Predictions of a model fitted to DFT for possibly hypothetical materials:

| Crystal | Symmetry | Case | Functional | Remark | Result |
|---|---|---|---|---|---|
| InZnIr | P42/mmc | (111) facet | ML-r2SCAN | - | hydrogen adsorption energy calculated with the r²SCAN functional -0.69 eV |
| β-Al1.5In0.5O3/β-Al0.5In0.25Ga1.25O3 on β-Al1.5Ga0.5O3(−201) | - | - | an ML model of a dielectric-dependent hybrid with spin–orbit coupling | this method failed a lab check | valence band discontinuity ΔE_v (positive if higher in β-Al1.5In0.5O3) -0.18 eV |
| non-crystalline B76Se24 | - | - | ML-r²SCAN+rVV10 | a learned potential made the glass | density 4.26 g/cc |
| SnRu3Sc3LaCs | I-4m2 | - | ML-r2SCAN | - | bulk elastic modulus 40.4 GPa |